Rough figures, taken from calculations and perturbed at random.

If approximate HSE06 hybrid DFT is used for antimony occupying the nitrogen site at the boundary between the Al0.25Ga0.75N layer and the underlying GaN(0001) (2.85×10¹⁴ cm⁻²), the resulting segregation energy (from the interior of GaN) is -0.1 eV.
Result for I-43m Li3NbO4(110) on P-4m2 InGaP2(100) [zincblende (110)], approximate r2SCAN+rVV10 with HSE06 band edges level, valence offset (film less substrate): about -1.97 eV.
Turning to the PtSSe/PtTeSe vdW heterojunction (remark: this method failed a lab check: barrier for holes), the approximate r2SCAN+rVV10 with HSE06 band edges hole barrier from the lower sheet into the upper amounts to 0.44 eV.
Here the electron barrier for GaN with a Si0.8Sm0.2O1.9 overlayer (remark: a learned potential made the glass; this method failed a lab check: barrier for electrons; 4f levels left out) is given by approximate r2SCAN with hybrid band edges as about 3.1 eV.
Applied to a gallium–arsenic divacancy (V_Ga–V_As) in zinc blende gallium arsenide (No. 216), approximate r2SCAN meta-GGA gives the metastable transition level above valence band (0/-1) as 1.0 eV.
Method: approximate r2SCAN meta-GGA; property: unrelaxed work of separation; structure: crystalline TiWN2 on amorphous Al2O3 with 4.5 O/nm² between them (remark: a learned potential made the glass); value: 4.20 J/m².
Next is antimony occupying Ge or Si lattice sites at the interface of Si0.5Ge0.5 on (111)-oriented silicon (1.95×10¹⁴ cm⁻²) (remark: the alloy is an ordered stand-in), where approximate r2SCAN meta-GGA puts the segregation energy (from the interior of Si) at 0.0 eV.
Approximate HSE06 hybrid DFT | Ga on Hf's site next to interstitial H in HfZrO4 (Pc, an ordered alloy) | binding energy (positive if they attract) (Fermi level at mid-gap) | 0.8 eV
The transition level above valence band (-1/-2) that approximate r2SCAN meta-GGA assigns to the vacancy-tin pair (V_Ga–Sn_In) in InGaZnO4 (IGZO) (No. 10, long-range-ordered alloy) is about 1.06 eV.
